Estimates for ideal, clean interfaces

Task: estimate the ML-predicted r2SCAN+rVV10 result for cubic TiC(100)/rutile IrO2(110).
Answer: work of separation 3.21 J/m²